Approximate values from a learned model for possibly hypothetical materials (not calculations)

formula & functional & result \\
\hline
PtCoO₂(0001) (R-3m)/W(110) (Im-3m) & ML-r²SCAN+rVV10 & Φ(PtCoO₂) − Φ(W) 0.22 eV \\
Zr(10-11) (P6₃/mmc)/TiGe₂(010) (Fddd) & ML-r²SCAN+rVV10 & Φ(Zr) − Φ(TiGe₂) -0.74 eV \\
Al(100) (Fm-3m)/TbMg(100) (Pm-3m) & ML-r²SCAN+rVV10 & Φ(Al) − Φ(TbMg) 1.48 eV \\
Ag(100) (Fm-3m)/Ti₃Al(20-21) (P6₃/mmc) & ML-r²SCAN+rVV10 & Φ(Ag) − Φ(Ti₃Al) 0.30 eV \\